- MgGaBiO₄ [Imma]: ML-r2SCAN+U (remark: without LO-TO splitting) highest Γ-point phonon frequency 625 cm-1
- LaHfTaO6 [P-1]: ML-r²SCAN (remark: without LO-TO splitting) highest Γ-point phonon frequency 797 cm-1
- iron(II) molybdate [P6̄m2]: ML-r2SCAN+rVV10 (remark: without LO-TO splitting) highest Γ-point phonon frequency 847 cm-1
- SmZrTaO₆ [P3̄1c]: ML-PBE0 (remark: without LO-TO splitting) highest Γ-point phonon frequency 772 cm-1
- KAlWO5 [P-1]: ML-r²SCAN (remark: without LO-TO splitting) highest Γ-point phonon frequency 998 cm-1
- Tb₂SrMoO₆ [C2/m]: ML-r²SCAN (remark: without LO-TO splitting) highest Γ-point phonon frequency 709 cm-1
- ordered CaSe₀.₂S₀.₈ [C2/m]: ML-r²SCAN (remark: without LO-TO splitting) highest Γ-point phonon frequency 288 cm-1
- vanadyl arsenate [Cc]: ML-r²SCAN (remark: without LO-TO splitting) highest Γ-point phonon frequency 1033 cm-1
- ordered Ca₁.₅Sr₀.₅MgSi₂O₇ [Cm]: ML-r²SCAN (remark: without LO-TO splitting) highest Γ-point phonon frequency 1043 cm-1
- BaScAuTeSe₂ [Cc]: ML-r2SCAN+rVV10 (remark: without LO-TO splitting) highest Γ-point phonon frequency 245 cm-1
- Cu₂Fe₂O₅ [Pna2₁]: ML-r²SCAN (remark: without LO-TO splitting) highest Γ-point phonon frequency 672 cm-1
- Mg2AlCd6Ge8As9P8 [Pm]: ML-r²SCAN (remark: without LO-TO splitting) highest Γ-point phonon frequency 391 cm-1
- Mn2TiTe6 [C2/m]: ML-r2SCAN+rVV10 (remark: without LO-TO splitting) highest Γ-point phonon frequency 246 cm-1
- Cs₄YScMnCl₁₂ [R3̄m]: ML-r2SCAN+U+rVV10 (remark: without LO-TO splitting) highest Γ-point phonon frequency 335 cm-1
- YScO2S [P4mm]: ML-r²SCAN (remark: without LO-TO splitting) highest Γ-point phonon frequency 563 cm-1
- Ho₂ScAlO₆ [P2₁/c]: ML-r²SCAN (remark: without LO-TO splitting) highest Γ-point phonon frequency 695 cm-1
- Be₅Fe₂ [P4₁2₁2]: ML-r²SCAN (remark: without LO-TO splitting) highest Γ-point phonon frequency 732 cm-1
- diarsenic trisulfide [I2₁3]: ML-r2SCAN+rVV10 (remark: without LO-TO splitting) highest Γ-point phonon frequency 397 cm-1
- MgCd₁₆Be₇O₂₄ [Pm]: ML-r²SCAN (remark: without LO-TO splitting) highest Γ-point phonon frequency 822 cm-1
- SrScSb [I4/mmm]: ML-r2SCAN+rVV10 (remark: without LO-TO splitting) highest Γ-point phonon frequency 217 cm-1
- CaCr₃Si₂₁Sn₇P₈ [P4̄2m]: ML-r2SCAN+rVV10 (remark: without LO-TO splitting) highest Γ-point phonon frequency 486 cm-1
- K2WO4 [C2/m]: ML-r²SCAN (remark: without LO-TO splitting) highest Γ-point phonon frequency 936 cm-1
- SrCa₂Mg₃Te₂O₁₂ [C2/m]: ML-HSE06 (remark: without LO-TO splitting) highest Γ-point phonon frequency 789 cm-1
- AgZnCr₄O₈ [F4̄3m]: ML-r²SCAN (remark: without LO-TO splitting) highest Γ-point phonon frequency 665 cm-1
- lithium dichromate [Cm]: ML-r²SCAN (remark: without LO-TO splitting) highest Γ-point phonon frequency 1043 cm-1
- Cu₄Ag₂SbAsSe₈ [P4/nmm]: ML-r2SCAN+rVV10 (remark: without LO-TO splitting) highest Γ-point phonon frequency 241 cm-1
- Ag6KCl12 [R-3]: ML-r²SCAN (remark: without LO-TO splitting) highest Γ-point phonon frequency 291 cm-1
- C₇H₆ClNO₄S [P1̄]: ML-r²SCAN (remark: without LO-TO splitting) highest Γ-point phonon frequency 3163 cm-1
- LiSr2ReO6 [P-1]: ML-r²SCAN (remark: without LO-TO splitting) highest Γ-point phonon frequency 847 cm-1
- BaYAuTe₃ [P2₁/m]: ML-r2SCAN+rVV10 (remark: without LO-TO splitting) highest Γ-point phonon frequency 161 cm-1
- La5Y3Hf7O26 [R-3m]: ML-PBEsol+U (remark: without LO-TO splitting) highest Γ-point phonon frequency 742 cm-1
- LaAlN₂ [P2₁2₁2₁]: ML-r2SCANh (remark: without LO-TO splitting) highest Γ-point phonon frequency 782 cm-1